{"formula": "strontium cerium tantalum oxide Sr2CeTaO6", "sg": "C2/m, #12", "xc": "ML-r2SCAN+U", "predicted band gap [eV]": 1.18}